Machine-learning estimates, not calculations

- La (111) on a TiSi$_2$ (111) (C54 structure) substrate: ML-predicted r2SCAN+rVV10 (remark: this method has passed no lab check, and failed one on pairs that react) interfacial work of separation 2.62 J m-2
- Cmcm TaB(111) on R-3c Ti2O3(11-20): ML-predicted r2SCAN+rVV10 interfacial work of separation 2.62 J m-2
- P-62m CaP(10-10) on Fm-3m ThO2(110): ML-predicted r2SCAN+rVV10 interfacial work of separation 1.16 J m-2
- InGaSb$_2$ (100) [zincblende (110)]/CuInTe$_2$ (103) junction: ML-predicted r2SCAN+rVV10 interfacial work of separation 0.7 J m-2